Output of a DFT surrogate (not calculations)

ML-r2SCAN+rVV10 run on a-Al0.81Bi0.19O1.5 (remark: a learned potential made the glass) finished: density = 4.63 g/cm³
ML-r2SCAN+rVV10 run on a-In0.13S0.87 (remark: a learned potential made the glass) finished: density = 2.70 g/cm³
ML-r2SCAN+rVV10 run on a-Bi0.56Pb0.25Nb0.19O1.565 (remark: a learned potential made the glass) finished: density = 7.70 g/cm³
ML-r2SCAN+rVV10 run on amorphous Si59P22Ti19 oxide (remark: a learned potential made the glass) finished: density = 2.47 g/cm³
ML-r2SCAN+rVV10 run on a-W0.65Hf0.35O2.65 (remark: a learned potential made the glass) finished: density = 6.26 g/cm³
ML-r2SCAN+rVV10 run on a-Zn0.18Te0.2S0.62 (remark: a learned potential made the glass) finished: density = 3.57 g/cm³
ML-r2SCAN+rVV10 run on amorphous W70P23Al7 oxide (remark: a learned potential made the glass) finished: density = 4.66 g/cm³
ML-r2SCAN+rVV10 run on amorphous Hf44Nb35Al16Si5 oxide (remark: a learned potential made the glass) finished: density = 6.32 g/cm³
ML-r2SCAN+rVV10 run on amorphous C66Ge34 oxynitride with 22% N (remark: a learned potential made the glass) finished: density = 3.46 g/cm³
ML-r2SCAN+rVV10 run on a-Nb0.12Te0.34Se0.54 (remark: a learned potential made the glass) finished: density = 4.98 g/cm³
ML-r2SCAN+rVV10 run on a-Zn0.59In0.24Sn0.17O1.29 (remark: a learned potential made the glass) finished: density = 6.22 g/cm³
ML-r2SCAN+rVV10 run on a-As0.17Sb0.29Te0.34S0.2 (remark: a learned potential made the glass) finished: density = 5.19 g/cm³
ML-r2SCAN+rVV10 run on a-Ge0.3Sb0.16Te0.22Se0.32 (remark: a learned potential made the glass) finished: density = 5.21 g/cm³
ML-r2SCAN+rVV10 run on amorphous K41Co40La19 oxide (remark: a learned potential made the glass) finished: density = 4.45 g/cm³
ML-r2SCAN+rVV10 run on a-Si0.71Zr0.2Mg0.09O1.91 (remark: a learned potential made the glass) finished: density = 2.88 g/cm³
ML-r2SCAN+rVV10 run on a-Si0.66Zn0.18Li0.16O1.58 (remark: a learned potential made the glass) finished: density = 2.69 g/cm³
ML-r2SCAN+rVV10 run on a-In0.68Ba0.32O1.34 (remark: a learned potential made the glass) finished: density = 6.26 g/cm³
ML-r2SCAN+rVV10 run on a-In0.39Zn0.35Sn0.19Zr0.07O1.455 (remark: a learned potential made the glass) finished: density = 6.37 g/cm³
ML-r2SCAN+rVV10 run on amorphous Sn35Ge9Hf28Si28 (remark: a learned potential made the glass) finished: density = 8.41 g/cm³
ML-r2SCAN+rVV10 run on a-NbZrOxNy (Nb:Zr = 93:7, O:N = 51:49) (remark: a learned potential made the glass) finished: density = 5.07 g/cm³
ML-r2SCAN+rVV10 run on a-W0.23Sb0.28Te0.49 (remark: a learned potential made the glass) finished: density = 7.15 g/cm³
ML-r²SCAN run on Co0.63P0.23C0.14 metallic glass (remark: a learned potential made the glass) finished: density = 7.34 g/cm³
ML-r2SCAN+rVV10 run on W0.8Ge0.12As0.08 metallic glass (remark: a learned potential made the glass) finished: density = 16.12 g/cm³
ML-r2SCAN+rVV10 run on a-Mg0.57B0.31Si0.12O1.275 (remark: a learned potential made the glass) finished: density = 2.71 g/cm³
ML-r²SCAN run on Co0.7Ti0.07B0.2C0.03 metallic glass (remark: a learned potential made the glass) finished: density = 7.92 g/cm³
ML-r2SCAN+rVV10 run on a-In0.6Ge0.23Sr0.17O1.53 (remark: a learned potential made the glass) finished: density = 5.90 g/cm³
ML-r2SCAN+rVV10 run on amorphous Te71Ge22Ti7 oxide (remark: a learned potential made the glass) finished: density = 5.21 g/cm³
ML-r2SCAN+rVV10 run on a-Nb0.81Ti0.19O2.405 (remark: a learned potential made the glass) finished: density = 4.18 g/cm³
ML-r2SCAN+rVV10 run on a-B0.54Ta0.46O1.96 (remark: a learned potential made the glass) finished: density = 5.08 g/cm³
ML-r2SCAN+rVV10 run on a-BBaAlOxNy (B:Ba:Al = 49:30:21, O:N = 94:6) (remark: a learned potential made the glass) finished: density = 3.69 g/cm³
ML-r2SCAN+rVV10 run on a-Sn0.56Hf0.28In0.09Ga0.07O1.92 (remark: a learned potential made the glass) finished: density = 7.33 g/cm³
ML-r2SCAN+rVV10 run on amorphous Zn70Sn20Ga10 oxide (remark: a learned potential made the glass) finished: density = 5.86 g/cm³